- tetragonal Pd6Ag2Zn6Te (No. 115): ML-r²SCAN estimated band gap 0.00 eV
- TiPt8 on diamond(001): ML-r²SCAN interfacial energy 3.90 J/m2
- monoclinic La2ICl5 (No. 6): ML-HSE06 estimated band gap 4.56 eV
- AuGaS2 (Cc), Sm on Ga's site: ML-HSE06 (remark: further charges may be stable; 4f levels left out) (1-/0) level relative to the valence band maximum 1.97 eV
- cubic Sm7ScGa8O24 (No. 221): ML-r²SCAN electron band mass 0.47 mₑ
- Ir(111) on a spinel-structured ZnAl2O4(001) substrate: ML-r²SCAN+rVV10 (remark: this method failed a lab check) work of separation 1.08 J/m2
- tetragonal XeO2 (No. 139): ML-r²SCAN+rVV10 K0 29.4 GPa
- In0.0625Al0.9375As0.4375Sb0.5625/HgxMg1−xS (x = 0.6875) heterojunction on InP(001): ML-HSE06 with spin–orbit coupling (remark: this method failed a lab check) CBM of the second layer relative to the first layer -1.24 eV
- monoclinic AlTaWO7 (No. 12), Cl(O) defect, under the most favorable growth conditions for the defect: ML-r²SCAN with HSE06 band edges (remark: further charges may be stable) energy of defect formation with the Fermi level at the gap centre 0.24 eV
- hexagonal Sr(10-11) on rhombohedral CaPdF6(11-20): ML-r²SCAN+rVV10 with HSE06 band edges (remark: this method failed a lab check) n-type barrier height 0.71 eV
- CaLa2Rh (R3m): ML-r²SCAN modulus of rigidity (G) 9.9 GPa
- monoclinic Al2TiVO6 (No. 11): ML-r²SCAN+U ΔEf -3.10 eV per atom